{"compound": "InSeTe", "space_group": "P21/c", "method": "ML-DD-RSH-CAM with spin-orbit coupling", "estimated band gap [eV]": 0.97}
{"compound": "AgV3Rb2As2O14", "space_group": "P-1", "method": "ML-HSE06", "estimated band gap [eV]": 3.46}